Properties predicted by machine learning for materials that may not exist (not calculations)

According to ML-r2SCAN, Y₄AgOS₂ (P2/c) has a shear modulus G of 41.0 GPa.
According to ML-r2SCAN+rVV10, Li₅Bi₄S₉ (I4/mmm) has a shear modulus G of 28.4 GPa.
According to ML-r2SCAN+rVV10, BaCu₃Se₃ (Pm3̄n) has a shear modulus G of 15.7 GPa.
At the ML-r2SCAN level, Ca₄Mg₃Al₇Ag (F4̄3m) shows a shear modulus G of 36.7 GPa.